# Output of a DFT surrogate for possibly hypothetical materials

Sr3Cr2Cd3O12 [Cmm2] was studied in ML-r2SCAN, where its predicted least direct gap equals 1.6 eV.